Approximate values: calculated results with some random noise added.

At the approximate r2SCAN+rVV10 with HSE06 band edges level, the conduction offset (film less substrate) for an AlGa3N4(010) (Cm) [wurtzite (11-20)]/YTaO4(001) (P2/c) stack is about -1.2 eV.
Density functional theory with approximate r2SCAN+rVV10 with HSE06 band edges puts the conduction offset (film less substrate) for I4/m Ba2CaWO6(112) on Pnnm RuSb2(010) at about 0.5 eV.
The short answer is that the approximate r2SCAN+rVV10 with HSE06 band edges conduction offset (film less substrate) for a MoS2(0001) (R3m)/CaCN2(11-20) (R-3m) stack is about -3.39 eV.
This section concerns an AgScSe2(10-12) (P-3m1)/LaCuOSe(101) (P4/nmm) stack, whose conduction offset (film less substrate) in approximate r2SCAN+rVV10 with HSE06 band edges is -1.1 eV.
The approximate r2SCAN+rVV10 with HSE06 band edges number for the conduction offset (film less substrate) of a Ca2ZnN2(001) (I4/mmm)/Ag3PSe4(110) (Pmn21) stack is 0.8 eV.
The approximate r2SCAN+rVV10 with HSE06 band edges data give the conduction offset (film less substrate) for a Cd2GeAs4(001) (Pnma)/Er2O2Se(01-11) (P-3m1) stack (remark: 4f levels left out) as about -1.94 eV.
For a CdZnTe2(112) (P-4m2) [zincblende (110)]/FeGa3(101) (P42/mnm) stack, we find the approximate r2SCAN+rVV10 with HSE06 band edges conduction offset (film less substrate) to be 0.2 eV.
Here the conduction offset (film less substrate) for an Al4C3(0001) (R-3m)/YOF(0001) (R-3m) stack is given by approximate r2SCAN+rVV10 with HSE06 band edges as about -0.5 eV.
The approximate r2SCAN+rVV10 with HSE06 band edges result for the conduction offset (film less substrate) of a GaN(100) (F-43m)/LiF(100) (Fm-3m) stack is -3.15 eV.
Based on approximate r2SCAN+rVV10 with HSE06 band edges, the conduction offset (film less substrate) for I4/mmm Ba2ZnN2(001) on Pnnm FeAs2(101) is estimated at -1.21 eV.
[approximate r2SCAN+rVV10 with HSE06 band edges] The conduction offset (film less substrate) for a ZnGa2O4(111) (Fd-3m)/MgMoN2(0001) (P63/mmc) stack is about -1.09 eV.
The short answer is that the approximate r2SCAN+rVV10 with HSE06 band edges conduction offset (film less substrate) for a HfZrO4(110) (P-1) [baddeleyite (110)]/GaO2H(100) (Pnma) stack is 1.31 eV.
Within approximate r2SCAN+rVV10 with HSE06 band edges, the conduction offset (film less substrate) for Fd-3m Ge(100) on I4/mcm RbN3(001) comes to about -1.82 eV.
The predicted conduction offset (film less substrate) for Pnma BaCl2(100) on P-4m2 Ga2AsP(100) [zincblende (110)], using approximate r2SCAN+rVV10 with HSE06 band edges, is 0.17 eV.
Within the approximate r2SCAN+rVV10 with HSE06 band edges approximation, the conduction offset (film less substrate) for a Li2S(111) (Fm-3m)/BN(110) (F-43m) stack takes the value 0.58 eV.
The table lists the approximate r2SCAN+rVV10 with HSE06 band edges conduction offset (film less substrate) for Imma Zn2SnO4(010) [spinel (110)] on Fm-3m NaBr(110) as -2.52 eV.
